Surrogate-model predictions

compound, space group, case, theory, remark, result
alpha-quartz GeO2, -, pair made of a Ge monovacancy and a Ta atom occupying a Ge lattice site, estimated DFT-HSE06, -, "binding energy Eb (Ta_{Ge} (q = +1) + V_{Ge} (q = -2) → (Ta_{Ge}-V_{Ge}) (q = -1), isolated defects minus complex) 2.98 eV"
zinc-blende GaAs, -, pair made of a Zr atom occupying a Ga lattice site and a Se atom occupying an As lattice site, ML-DFT-HSE06, -, "binding energy Eb (Fermi level in the middle of the gap, isolated defects minus complex) -0.33 eV"
diamond-cubic C, -, "V_{C}-mediated Fe_{C} diffusion, q=-1", ML-predicted DFT-r2SCAN, -, migration barrier 6.95 eV
BN, F-43m, Br on N's site next to S on N's site, estimated DFT-HSE06, -, "binding energy Eb (Br_{N} (q = +2) + S_{N} (q = +1) → (Br_{N}-S_{N}) (q = +3), isolated defects minus complex) -1.51 eV"
monoclinic ZrO2, P2_1/c, pair made of a native O interstitial and a Fe atom occupying a Zr lattice site, ML-predicted DFT-HSE06, -, "binding energy Eb (neutral pair from neutral constituents, isolated defects minus complex) 0.56 eV"
low quartz (SiO2), -, pair made of a K interstitial defect and a F atom occupying an O lattice site, surrogate DFT-HSE06, shallow levels aren't counted, E(2+/0) - E_VBM 3.86 eV
4H-SiC, -, "V_{C}-mediated N_{C} diffusion, q=-2", ML-DFT-r2SCAN, -, migration barrier 3.73 eV
bixbyite Sc2O3, -, pair made of a N interstitial defect and a Hf atom occupying a Sc lattice site, ML-estimated DFT-HSE06, shallow levels aren't counted, E(2+/0) - E_VBM 2.22 eV
β-Si3N4, -, "Ti interstitial migration, q=0", surrogate DFT-r2SCAN, -, migration barrier 0.66 eV
monoclinic HfO2, -, pair made of an O monovacancy and a K atom occupying a Hf lattice site, ML-DFT-HSE06, shallow levels aren't counted, E(3+/2+) - E_VBM 0.39 eV
GaN, P63mc, "Ag migration by the interstitial mechanism, wurtzite, charge +1", ML-estimated DFT-r2SCAN, -, migration barrier 0.79 eV
θ-Al2O3, C2/m, C on O's site next to Ga on Al's site, estimated DFT-HSE06, shallow levels aren't counted, E(4+/3+) - E_VBM 1.32 eV
zinc-blende ZnS, -, pair made of a K interstitial defect and a Nb atom occupying a Zn lattice site, ML-predicted DFT-HSE06, -, "binding energy Eb (neutral pair from neutral constituents, isolated defects minus complex) 1.13 eV"
InGaZnO4 (indium gallium zinc oxide), P2/m, "pair made of a Li interstitial defect and a Ca atom occupying a Zn lattice site, compositionally ordered alloy", ML-predicted DFT-HSE06, -, "binding energy Eb (neutral pair from neutral constituents, isolated defects minus complex) 0.06 eV"
wurtzite ZnO, -, pair made of a native Zn interstitial and an Al atom occupying a Zn lattice site, estimated DFT-HSE06, -, "binding energy Eb (Al_{Zn} (q = +1) + Zn_{i} (q = +2) → (Al_{Zn}-Zn_{i}) (q = +3), isolated defects minus complex) -1.08 eV"
wurtzite AlN, P6_3mc, pair made of a Fe atom occupying an Al lattice site and an As atom occupying a N lattice site, ML-estimated DFT-HSE06, -, "binding energy Eb (As_{N} (q = +2) + Fe_{Al} (q = +1) → (As_{N}-Fe_{Al}) (q = +3), isolated defects minus complex) 1.21 eV"
TiN, Fm-3m, "He migration by the interstitial mechanism, rock-salt", estimated DFT-r2SCAN, -, migration barrier 0.7 eV
hexagonal La2O3, -, "Zr interstitial migration, q=+4", estimated DFT-HSE06, -, migration barrier 1.73 eV
periclase (MgO), -, pair made of a Mn atom occupying a Mg lattice site and a F atom occupying an O lattice site, ML-DFT-HSE06, shallow levels aren't counted, E(1+/0) - E_VBM 5.03 eV
β-Ga2O3, C2/m, Hf on Ga's site next to interstitial Cu, ML-predicted DFT-HSE06, -, "binding energy Eb (Fermi level at the host's own trapped hole's level, isolated defects minus complex) -0.78 eV"
zinc-blende GaSb, F-43m, pair made of a Mg atom occupying a Ga lattice site and a Be atom occupying a Ga lattice site, ML-predicted DFT-HSE06, -, "binding energy Eb (Be_{Ga} (q = -1) + Mg_{Ga} (q = -1) → (Be_{Ga}-Mg_{Ga}) (q = -2), isolated defects minus complex) -0.21 eV"
molybdenite (MoS2), P6_3/mmc, pair made of a Cl atom occupying a S lattice site and an Ag atom occupying a Mo lattice site, surrogate DFT-HSE06, shallow levels aren't counted, E(0/1-) - E_VBM 0.47 eV
sinoite (Si2N2O), -, pair made of a F atom occupying a N lattice site and an Al atom occupying a Si lattice site, ML-DFT-HSE06, shallow levels aren't counted, E_CBM - E(1+/1-) 2.79 eV
zinc-blende SiGe, -, "pair made of a Si monovacancy and a Co atom occupying a Ge lattice site, compositionally ordered alloy", ML-estimated DFT-HSE06, -, "binding energy Eb (Co_{Ge} (q = -1) + V_{Si} (q = -1) → (Co_{Ge}-V_{Si}) (q = -2), isolated defects minus complex) 1.33 eV"
rutile SnO2, -, pair made of a Cl interstitial defect and an As atom occupying an O lattice site, ML-DFT-HSE06, -, "binding energy Eb (As_{O} (q = +5) + Cl_{i} (q = +1) → (As_{O}-Cl_{i}) (q = +6), isolated defects minus complex) -0.93 eV"
bixbyite In2O3, -, pair made of a F interstitial defect and an Ag atom occupying an In lattice site, ML-DFT-HSE06, shallow levels aren't counted, E(2-/3-) - E_VBM 2.04 eV
HfZrO4 (hafnium zirconium oxide), Pc, "pair made of a Sr atom occupying a Zr lattice site and a C atom occupying an O lattice site, compositionally ordered alloy", ML-estimated DFT-HSE06, shallow levels aren't counted, E(1-/2-) - E_VBM 3.49 eV
zinc-blende GaP, F-43m, Al on Ga's site next to Mg on Ga's site, surrogate DFT-HSE06, -, "binding energy Eb (Fermi level in the middle of the gap, isolated defects minus complex) 0.01 eV"
BeO, P63mc, "S migration by the interstitial mechanism, wurtzite, charge 0", surrogate DFT-r2SCAN, -, migration barrier 1.51 eV
cubic InP, F-43m, pair made of a Be interstitial defect and an Al atom occupying an In lattice site, ML-predicted DFT-HSE06, -, "binding energy Eb (Al_{In} (q = 0) + Be_{i} (q = +2) → (Al_{In}-Be_{i}) (q = +2), isolated defects minus complex) 0.09 eV"
ZrSiO4, I41/amd, La on Zr's site next to Nb on Zr's site, ML-predicted DFT-HSE06, shallow levels aren't counted, E(1+/0) - E_VBM 0.26 eV
HfSiO4, I41/amd, N on O's site next to interstitial Be, ML-estimated DFT-HSE06, -, "binding energy Eb (Fermi level at the valence band maximum, isolated defects minus complex) -2.47 eV"